Machine-learning estimates, not calculations

| compound | method | W$_{sep}$ [J m-2] |
|---|---|---|
| antiperovskite Ti$_3$AlN(100)/fluorite-type NiSi$_2$(110) | ML-predicted r2SCAN+rVV10 | 2.79 |